Estimated by a model fitted to DFT

## silicon, interstitial Co next to interstitial Fe
estimated HSE06 results
remark: shallow levels aren't counted
+1/0 level relative to the VBM: 1.02 eV

## HfZrO4 (space group Pc), P substituting for Hf next to a Sr_Hf substitution, an ordered alloy
ML-HSE06 results
remark: shallow levels aren't counted
location of ε(-3/-5) above the valence band edge: 5.26 eV

## wurtzite AlN, B on Al's site next to N on Al's site
estimated HSE06 results
remark: shallow levels aren't counted
transition level for 0/-1 relative to the VBM: 3.24 eV

## monoclinic ZrO2 (space group P21/c), N interstitial immediately neighbouring a vacancy on the Zr sublattice
ML-estimated HSE06 results
remark: shallow levels aren't counted
transition level for -1/-2 relative to the VBM: 2.26 eV

## orthorhombic Si2N2O, Al_Si-F_N pair
ML-HSE06 results
remark: shallow levels aren't counted
thermodynamic charge transition level (-1/-3) from the valence band: 6.08 eV

## alpha-quartz SiO2 (space group P3221), Ge on Si's site next to interstitial C
ML-HSE06 results
remark: shallow levels aren't counted
ε(+2/+1) above the valence band maximum: 2.07 eV

## cubic Y2O3 (space group Ia-3), C on O's site next to interstitial F
estimated HSE06 results
remark: shallow levels aren't counted
energy of the +3/+1 transition above the valence band top: 2.97 eV

## β-Si3N4, Ag on the Si sublattice with the Al-on-Si substitution as its nearest neighbour
surrogate HSE06 results
remark: shallow levels aren't counted
-2/-3 level, VBM-referenced: 2.66 eV

## 2H-MoS2, nearest-neighbor pair of F at a S site and Cl at a S site
ML-estimated HSE06 results
remark: shallow levels aren't counted
+2/+1 charge-state transition energy above the VBM: 0.22 eV

## zinc-blende GaAs (space group F-43m), Ca_Ga-Na_Ga complex
ML-HSE06 results
remark: shallow levels aren't counted
transition level above valence band (0/-1): 0.16 eV

## monoclinic HfO2, Mg on Hf's site next to interstitial Cr
estimated HSE06 results
remark: shallow levels aren't counted
transition level for +1/0 relative to the VBM: 2.79 eV

## A-type La2O3, Al_La-As_La pair
ML-HSE06 results
remark: shallow levels aren't counted
position of the -2/-4 level above the VBM: 4.44 eV

## InGaZnO4 (space group P2/m), Ge-on-In substitution and one Ba atom in place of a host In atom side by side, an ordered alloy
ML-HSE06 results
remark: shallow levels aren't counted
ε(+2/+1) referenced to the valence band edge: 0.21 eV

## 4H-SiC, nearest-neighbour pair of P at a site normally held by Si and the Ti-on-C substitution
estimated HSE06 results
remark: shallow levels aren't counted
thermodynamic charge transition level (+2/+1) from the valence band: 0.33 eV

## θ-Al2O3, C on O's site next to Ga on Al's site
estimated HSE06 results
remark: shallow levels aren't counted
ε(+5/+4) referenced to the valence band edge: 0.04 eV

## tetragonal SrTiO3, nearest-neighbor pair of a K interstitial and Al at a Sr site
ML-estimated HSE06 results
remark: shallow levels aren't counted
energy of the +2/+1 transition above the valence band top: 3.38 eV

## rock-salt MgO, As on O's site next to N on O's site
surrogate HSE06 results
remark: shallow levels aren't counted
0/-1 level, VBM-referenced: 3.38 eV

## h-BN (space group P63/mmc), interstitial vanadium (V, which isn't a vacancy) next to interstitial vanadium (V, which isn't a vacancy)
ML-predicted HSE06 hybrid DFT results
remark: shallow levels aren't counted
(+/0) thermodynamic transition level above the valence band edge: 3.92 eV

## diamond, complex of an extra, interstitial Co atom and an extra, interstitial H atom
ML-HSE06 results
remark: shallow levels aren't counted
+1/0 level relative to the VBM: 1.98 eV

## rhombohedral perovskite LaAlO3, Al_i defect and Nb substituting for Al on neighbouring sites
ML-predicted HSE06 results
remark: shallow levels aren't counted
E(+4/+3) − E_VBM: 3.57 eV

## rutile SnO2, Hf atom occupying a Sn site paired with Li in place of one Sn atom
ML-predicted HSE06 results
remark: shallow levels aren't counted
thermodynamic charge transition level (+2/+1) from the valence band: 0.2 eV

## wurtzite GaN (space group P63mc), nearest-neighbour configuration of Ge on the Ga sublattice and a single Li interstitial
estimated HSE06 results
remark: shallow levels aren't counted
energy of the +2/0 transition above the valence band top: 3.19 eV